Machine-learning estimates, not calculations

## tetragonal LiOH(001)/cubic SrO(100)
estimated r2SCAN+rVV10 results
work of separation: 0.78 J/m²

## bcc Cr(110)/tetragonal Mo3B2(110)
estimated r2SCAN+rVV10 results
work of separation: 5.19 J/m²

## β′-TaRu(110)/hexagonal TiSe(10-10)
estimated r2SCAN+rVV10 results
work of separation: 2.63 J/m²

## Sr-terminated SrSnO3(010) covered by K(110)
estimated r2SCAN+rVV10 results
remark: this method failed a lab check: a work of adhesion's change between two substrates
work of separation: 0.54 J/m²

## orthorhombic PbZrO3(011)/tetragonal MnF2(101)
estimated r2SCAN+rVV10 results
work of separation: 0.87 J/m²

## R-3m PtTe(0001) on Pm-3m SrTl(100)
estimated r2SCAN+rVV10 results
work of separation: 1.6 J/m²

## cubic Ir(111)/trigonal PtSe2(0001)
estimated r2SCAN+rVV10 results
work of separation: 1.64 J/m²

## tetragonal PdHg(111)/tetragonal AgInSe2(110)
estimated r2SCAN+rVV10 results
remark: this method failed a lab check: work of separation
work of separation: 1.13 J/m²

## P63/mmc Zr(10-11) on P4/mbm Hf3Si2(111)
estimated r2SCAN+rVV10 results
work of separation: 3.97 J/m²

## tetragonal WSi2(001)/tetragonal MnO2(100)
estimated r2SCAN+rVV10 results
remark: this method failed a lab check: work of separation
work of separation: 2.69 J/m²

## orthorhombic Pd2B(101)/rhombohedral InF3(11-20)
estimated r2SCAN+rVV10 results
remark: this method failed a lab check: work of separation
work of separation: 0.55 J/m²

## stannite Cu2CdSnTe4(101)/rock-salt KF(100)
estimated r2SCAN+rVV10 results
work of separation: 0.2 J/m²

## cubic SrTl(111)/cubic TiN(100)
estimated r2SCAN+rVV10 results
work of separation: 1.01 J/m²

## fcc Pd(111)/trigonal AgScSe2(10-12)
estimated r2SCAN+rVV10 results
remark: this method failed a lab check: work of separation
work of separation: 1.91 J/m²

## cubic YZn(110)/1T-PdTe2(0001)
estimated r2SCAN+rVV10 results
work of separation: 2.25 J/m²

## zircon-type CaCrO4(100)/zircon-type YVO4(100)
estimated r2SCAN+rVV10 results
work of separation: 1.27 J/m²